README: all listed values are machine-learned estimates of what the stated method would give and should not be cited as calculations or measurements. Some random noise has been added.

At the ML-estimated HSE level, the binding energy for neutral defects (energy released on pairing) for the C$_{As}$–Fe$_{i}$ pair in AlAs is 2.2 eV.
Within ML-estimated r²SCAN, the best-site segregation energy (interface minus semiconductor interior) for a substitutional Bi atom placed at the a-HfTiO4-on-Si(001) interface (remark: an idealized interface; a learned potential made the glass) comes to -0.5 eV.
For a dopant-vacancy complex of composition Zn2V in silicon with an extra Na atom between lattice sites attached (remark: all defects neutral), the incremental interstitial binding energy at the ML-estimated HSE level of theory is 2.5 eV.
Going by ML-estimated HSE, the neutral-interstitial binding energy for the complex formed when a single H interstitial joins a vacancy decorated with four Al on adjacent substitutional sites in diamond-cubic Ge (Fd-3m) should be about 1.8 eV.
Method: ML-estimated r²SCAN; property: work of separation (relaxed separated slabs minus the joined interface, per unit area, with the impurity on its preferred side); structure: the Cd(0001)/SiC(110) (zinc blende type) boundary decorated with F at 3.7 atoms per nm² (remark: not checked against measurements); value: about 1.24 J/m2.
According to ML-estimated HSE, the binding energy Eb (neutral defects, isolated defects minus complex) for a defect pair of a Pt-on-Si substitution and interstitial Cu (Pt_Si–Cu_i) in zinc-blende SiGe (alloy in an ordered configuration) equals 1.68 eV.
With ML-estimated HSE, the E_bind (positive means attraction) for neutral pair from neutral constituents for the Pt_Si-Li_Si associate in silicon is about 0.77 eV.
Note that the ML-estimated r2SCAN+rVV10 impurity-modified work of separation for the Nb(110)/ζ-Fe2N-type Mo2C(111) junction incorporating 3/4 ML of B (remark: this method has passed no lab check, and failed one on pairs that react) is about 5.0 J/m2.
As for a single B atom replacing Si where a-Al0.6Hf0.4O1.7 meets SiGe(001) (remark: an idealized interface; a learned potential made the glass), the dopant segregation energy with ML-estimated r²SCAN comes out at about -0.26 eV.
The predicted best-site segregation energy for Sn occupying one Si site at the interface of Si(001) with an overlayer of a-Al2Hf2O7 (remark: an idealized interface; a learned potential made the glass), using ML-estimated r²SCAN, is about -0.1 eV.
Here the association energy for neutral pair from neutral constituents (isolated defects minus complex) for a substitutional H impurity at the N site adjacent to a substitutional Bi impurity at the N site in h-BN (P6₃/mmc, No. 194) is given by ML-estimated HSE as 3.3 eV.
